Machine-learning estimates, not calculations

ML-HSE06 predicts that the nearest-neighbour pair of one C atom in place of a host Si atom and the Li_Si substitutional defect in α-quartz SiO2 (remark: shallow levels aren't counted) has a depth of the -1/-2 level below the CBM of 4.04 eV.

surrogate HSE06 predicts that Sc on the Ga site next to Si at an As site in zinc-blende GaAs (remark: shallow levels aren't counted) has a CBM-referenced depth of ε(0/-1) of 1.2 eV.

ML-estimated HSE06 gives a Te atom occupying an O site beside substitutional Br on the O sublattice in HfO2 (Pca21) (remark: shallow levels aren't counted) a depth of the +3/+1 level below the CBM of 4.19 eV.

ML-estimated HSE06 predicts that the 1NN complex of the O-on-Al substitution with the Cl-on-O substitution in α-Al2O3 (remark: shallow levels aren't counted) has a charge transition level (+2/+1) below the conduction band minimum of 5.59 eV.

ML-estimated HSE06 predicts that Sr on B's site next to interstitial Ni in bulk hexagonal BN (remark: shallow levels aren't counted) has a CBM-referenced depth of ε(+2/+1) of 5.45 eV.

estimated HSE06 predicts that a complex of F substituting for O and Re at a Ga site in crystalline InGaZnO4, with Ga and Zn ordered in rows (remark: shallow levels aren't counted) has a transition level below conduction band (+2/+1) of 0.59 eV.

ML-estimated HSE06 predicts that K on Si's site next to interstitial vanadium (V, which isn't a vacancy) in diamond cubic Si (Fd-3m) (remark: shallow levels aren't counted) has a (2+/1+) double donor level below the conduction band of 1.03 eV.

ML-predicted HSE06 predicts that a nearest-neighbor pair of a chromium interstitial and bismuth at a silicon site in 4H-SiC (remark: shallow levels aren't counted) has a 0/-1 thermodynamic level below the CBM of 0.27 eV.

ML-HSE06 predicts that Mo at a Ge site paired with a C_i interstitial in α-quartz GeO2 (remark: shallow levels aren't counted) has a E_C − ε(+1/0) of 2.39 eV.

surrogate HSE06 gives a Ca_Sn substitution beside Be substituting for Sn in tetragonal rutile SnO2 (remark: shallow levels aren't counted) an energy of the 0/-1 transition below the conduction band bottom of 1.69 eV.

ML-estimated HSE06 gives substitutional zirconium on the hafnium sublattice beside titanium on the hafnium site in hafnon (HfSiO4) (remark: shallow levels aren't counted) an energy of the -2/-3 transition below the conduction band bottom of 0.5 eV.

estimated HSE06 predicts that the nearest-neighbour pair of the C interstitial and Mo occupying one Zr site in monoclinic ZrO2 (P21/c) (remark: shallow levels aren't counted) has a charge transition level (+4/+2) below the conduction band minimum of 2.81 eV.